# Learned estimates of DFT results for real and hypothetical materials (not simulated directly)

ML-r2SCAN run on Hf-Si-Al-O-N glass (cation ratio Hf:Si:Al = 48:35:17, N/(N+O) = 0.17) (remark: a learned potential made the glass) finished: static k value = 12.2
ML-r2SCAN run on amorphous Hf92Nb8 oxynitride with 42% N (remark: a learned potential made the glass) finished: static k value = 25.0
ML-r2SCAN run on amorphous Si92Al8 oxynitride with 35% N (remark: a learned potential made the glass) finished: static k value = 5.67
ML-r2SCAN run on Hf–As–Sb–Se glass (18 at.% Hf, 36 at.% As, 13 at.% Sb and 33 at.% Se) (remark: a learned potential made the glass) finished: static k value = 21.0